Learned estimates of DFT results for real and hypothetical materials (not simulated directly):

With ML-r2SCAN, we obtain for Rb3Se5 (rubidium selenide) (No. 1) a high-frequency dielectric constant ε∞ (r2SCAN) of 4.67.

Calculations on a Si-for-C substitution in KCdO3C3N3 (No. 62) with an ML model of the study of a defect (r2SCAN, against HSE06's band edges) (remark: further charges may be stable) yield a ΔHf of the defect at EF = E_VBM + Eg/2 in its most favorable growth limit of 2.96 eV.

Calculations on melt-quenched amorphous (GeO2)0.59(ZnO)0.3(SnO2)0.11 with ML-r2SCAN+rVV10 (remark: a learned potential made the glass) yield a formation energy E_f of -1.69 eV per atom.

Calculations on Cc Cu2SnS3(010) on Imma MgB7(010) with ML-r2SCAN+rVV10 (remark: this method failed a lab check) yield a W_sep of 2.33 J/m2.

With ML-r2SCAN, we obtain for the (011) face of C6Te2Cl12 (No. 14) an E_vac − E_VBM of 6.59 eV.

With ML-HSE06, we obtain for a native O interstitial in La3GaO6 (lanthanum gallium oxide) (No. 148) (remark: further charges may be stable) a (1+/0) donor level above the valence band of 0.66 eV.

Calculations on Ba2ZnSe3 (barium zinc selenide) (No. 62) with ML-PBEsol yield a G-modulus of 22.5 GPa.

Calculations on Hf2RhPt intermetallic (No. 63) with ML-r2SCAN yield a bulk modulus of 185 GPa.

With ML-r2SCAN+rVV10, we obtain for melt-quenched amorphous Hf0.62Te0.38O0.959N0.694 (remark: a learned potential made the glass) a formation energy E_f of -2.12 eV per atom.

With ML-r2SCAN, we obtain for a neutral O vacancy in BaTi4Pd8O17 (Pmma) (O-rich) a defect formation enthalpy ΔHf of 2.74 eV.

With ML-r2SCAN+rVV10, we obtain for Ga38Sb8As24Os (No. 194) a bulk modulus of 69 GPa.

With ML-r2SCAN with HSE06 band edges, we obtain for a Mn-for-Hg substitution in HgTi5O11 (mercury titanium oxide) (No. 14) (Δμ at the growth limit of lowest defect ΔHf) (remark: further charges may be stable) a defect formation energy E^f for a mid-gap Fermi level of -0.37 eV.

With ML-r2SCAN, we obtain for La3Pd2Si3 (Cmcm) a bulk modulus of 81 GPa.

With ML-HSE06, we obtain for the (1-11) face of Ba35ZnO36 (barium zinc oxide) (No. 1) (from the bulk band edges) an E_vac − E_VBM of 3.58 eV.

Calculations on Cs3Li7MnSb4 (cesium lithium manganese antimonide) (No. 166) with ML-r2SCAN+rVV10 and HSE06 yield a static k value of 11.0.

With ML-r2SCAN+rVV10, we obtain for Ca3SnO(110) (Pm-3m)/CaZn2P2(0001) (P-3m1) (remark: this method failed a lab check) a W_sep of 0.95 J/m2.

Calculations on Fm-3m CaS(100) on Fm-3m ZrO2(110), fit 2 with ML-r2SCAN+rVV10 (remark: this method failed a lab check) yield a W_sep of 0.91 J/m2.

With ML-r2SCAN, we obtain for Ru8Hg3SrBa12O36 (No. 164) a mh of 8.9 m0.

Calculations on a neutral Y vacancy in Y2Fe3 (I-43d) (Y-rich) with ML-r2SCAN yield a defect formation enthalpy ΔHf of 2.22 eV.

Calculations on ordered Na0.5Li0.5ScSnSe2O2 (No. 1) with ML-r2SCAN+rVV10 yield a formation energy of -1.96 eV per atom.

With ML-r2SCAN, we obtain for a-Ti59Zr27Rh14 (remark: a learned potential made the glass) a formation energy E_f of -0.13 eV per atom.

Calculations on WLaSbO6 (No. 14) with ML-r2SCAN+U yield a formation energy of -2.54 eV per atom.

Calculations on Pnma PbCl2(100) on P21/m HfSe3(001), fit 2 with ML-r2SCAN+rVV10 with HSE06 band edges yield an Ev(PbCl2) - Ev(HfSe3) of -2.25 eV.

Calculations on the (201) surface of CaYS2F (P4/nmm) (from the bulk band edges) with ML-HSE06 yield an E_vac − E_VBM of 5.91 eV.

With ML-r2SCAN, we obtain for melt-quenched amorphous (SiO2)0.802(Li2O)0.126(Al2O3)0.072 (remark: a learned potential made the glass) a DC dielectric constant of 5.07.

With ML-r2SCAN, we obtain for Ce2Ni21B6 (cerium nickel boride) (No. 225) a G-modulus of 77 GPa.

Calculations on BaCaCoF7 (barium calcium cobalt fluoride) (No. 42) with ML-r2SCAN+U yield a mh of 25.0 m0.

Calculations on the (0001) surface of CaNb2O6 (P-3) with ML-r2SCAN+U yield an E_vac − E_VBM of 6.29 eV.

With ML-r2SCAN, we obtain for CrCo2 (Cmcm) a plasma energy of 3.25 eV.

With ML-r2SCAN+rVV10 with HSE06 band edges, we obtain for FeNi(001) (P4/mmm) deposited on SrZrO3(010) (Pnma) (remark: this method failed a lab check) a barrier height ΦBn of 1.61 eV.

Calculations on amorphous Sb89Ge11 oxide with ML-r2SCAN (remark: a learned potential made the glass) yield a DC dielectric constant of 14.6.

Calculations on Mg16MnCo15Ge16 (magnesium manganese cobalt germanide) (No. 121) with ML-r2SCAN yield a bulk modulus of 89 GPa.